Estimates from a network trained on simulations:

With ML-r2SCAN meta-GGA, we obtain for Al2Mn4Sc3 (No. 164) a Fermi-level DOS including spin-orbit effects of 0.7 per eV per atom.
Calculations on As2O6Zr (No. 84) with ML-r2SCAN meta-GGA yield a Debye characteristic temperature from the first moment of the phonon spectrum of 758 K.
Calculations on Cs2CeK2Se4 (C2/m) with ML-r2SCAN + spin-orbit coupling yield a CB spin splitting of 0 meV.
With ML-r2SCAN+U, we obtain for Co2Mn2O8Sn (No. 44) an elastic tensor component C66 of 58 GPa.
Calculations on KFeBr4 (I-4) with ML-r2SCAN+U+rVV10 shifted to the HSE06 gap yield a refractive index at 589 nm of 1.9.
With ML-r2SCAN+rVV10, we obtain for CuP2Sr2 (No. 12) an absorptive part ε_2 of the complex permittivity for 633 nm light of 8.
With ML-r2SCAN meta-GGA, we obtain for Ca2MoO5 (No. 5) a specific heat at constant volume at 298 K of 0.60 J/(g K).
Calculations on F6Li12Rb24S10Se5 (No. 13) with ML-r2SCAN+rVV10 yield an estimated smallest direct gap of 2.7 eV.